# ML estimates

When an amorphous SiO2–HfO2 dielectric stack incorporating an interlayer of terbium oxide is calculated with ML-r2SCAN (remark: a learned potential made the glass; this method failed a lab check; the HfO2 is largely crystalline), the change in threshold voltage is -0.410 V.